# Values estimated by a neural network for real and hypothetical materials (not calculations)

formula & space group & method & remark & highest zone-center phonon frequency [cm⁻¹] \\
\hline
Mg$_{6}$Tl$_{4}$ZnSn$_{2}$S$_{13}$ & P$\bar{1}$, triclinic & ML-r²SCAN+rVV10 & without LO-TO splitting & 397 \\
Cs3ErTe3 & C2/m & ML-r²SCAN & without LO-TO splitting & 169 \\
Ti$_{5}$O$_{7}$ & Cm, monoclinic & ML-PBEsol+U & without LO-TO splitting & 630 \\
Y$_{2}$CrO$_{6}$ & Aea2, orthorhombic & ML-r²SCAN & without LO-TO splitting & 967 \\
Ba$_{15}$Pd & Pm$\bar{3}$m, cubic & ML-r²SCAN & without LO-TO splitting & 120 \\
SbOCl & P4/nmm & ML-r²SCAN & without LO-TO splitting & 551 \\
Hg & P6$_{3}$/mmc, hexagonal & ML-r²SCAN & without LO-TO splitting & 105 \\
Ba$_{7}$K(LuO$_{3}$)$_{6}$ & R$\bar{3}$, rhombohedral & ML-r²SCAN+U & without LO-TO splitting & 653 \\
NaLi2Mg2SbO6 & C2/m & ML-r²SCAN & without LO-TO splitting & 664 \\
Zr2Te & Pnnm & ML-r²SCAN & without LO-TO splitting & 225 \\
V$_{4}$As$_{6}$O$_{25}$ & C2/c, monoclinic & ML-r²SCAN & without LO-TO splitting & 1067 \\
Li$_{4}$TaPSe$_{3}$O$_{4}$ & Cc, monoclinic & ML-r²SCAN & without LO-TO splitting & 1095 \\